Estimates, from a fitted model

# ML-estimated polycrystalline shear modulus [gigapascals]; ML-estimated formation enthalpy [eV/atom]
Li2Mg3Si4 is 45 -0.23
DyCr2C2NCl16 is 6.9 -1.0
SrH4SO6 is 15 -1.7
Cd3Ni2Ge is 40 -0.15
Ag3HgAs3S7 is 14 -0.18
BaY0.95La0.05FeCuO4.95 is 65 -2.5
Cl16Ta3Tl is 6.4 -1.4
Sn2Br2O is 10 -1.1